# Properties predicted by machine learning for materials that may not exist

| formula | method | hole barrier from Rh$_{2}$O$_{3}$ into CuGaS$_{2}$ [eV] |
|---|---|---|
| Pbcn Rh2O3(010) on I-42d CuGaS2(110) | ML-r2SCAN+rVV10 with HSE06 band edges | -0.40 |